To the reader: each result here is what a machine-learned model estimates the named functional would give, not a calculation or measurement. Some random noise has been added.

The ML-estimated r2SCAN+rVV10 number for the work of adhesion (energy per area to part the interface into relaxed surfaces, leaving the impurity where the energy is lower) of Rh(111) on rutile-type TiO2(110) with 2.6 atoms of Cl per square nanometre where the two meet (remark: this method failed a lab check: a work of adhesion's change between two substrates) is about 0.8 J/m².
Going by ML-estimated r2SCAN, the impurity-modified work of separation for the Bi(0001)/ruthenium diboride-type RuB2(110) boundary decorated with H at 2.57 monolayer coverage (remark: not checked against measurements) should be 0.1 J/m².
We consider the interface between Cr(110) and rock salt-type LiCl(001) containing 7.1 B atoms per square nanometre (remark: this method failed a lab check: a work of adhesion's change between two substrates), for which the ML-estimated r2SCAN+rVV10 work of adhesion (energy per area to part the interface into relaxed surfaces, leaving the impurity where the energy is lower) is 0.42 J/m².
Within ML-estimated r2SCAN+rVV10, the relaxed separation energy per unit area for Ni(111) in contact with TaN-ended ε-TaN-type TaN(11-21) across an interface containing 0.15 ML of O (remark: this method has passed no lab check, and failed one on pairs that react) comes to about 2.48 J/m².
Turning to Cr(110) on β-silicon nitride-type Si3N4(10-10) with 0.44 ML of O where the two meet (remark: not checked against measurements), the ML-estimated r2SCAN relaxed separation work (lower of the values for leaving the impurity on the film or on the substrate) amounts to 1.8 J/m².
The ML-estimated r2SCAN+rVV10 functional places the relaxed work of adhesion for the Sb(0001)/MnP-type NiGe(011) stack with H at 11.9 atoms per nm² between the layers (remark: this method has passed no lab check, and failed one on pairs that react) at 0.4 J/m².
Property: work of separation after relaxation; system: the W(110)/Mo-ended Mo2B(001) (CuAl2 structure) stack with 8.2 atoms/nm² of Cr between the layers (remark: this method has passed no lab check, and failed one on pairs that react); ML-estimated r2SCAN+rVV10 value: 5.2 J/m2.
With the ML-estimated r2SCAN+rVV10 functional, the interfacial work of separation (both surfaces relaxed, impurity retained by the one that binds it more strongly) for Sb(0001) on Zr-ended ZrB2(0001) (aluminium diboride structure) with C at 1.29 monolayer coverage trapped beneath the film (remark: this method has passed no lab check, and failed one on pairs that react) works out to 0.8 J/m2.
The ML-estimated r2SCAN value of the interfacial work of separation for the TiAl(101)-on-IrO2(100) (rutile structure) interface carrying O at 1/2 monolayer coverage (remark: not checked against measurements) is 4.0 J/m².
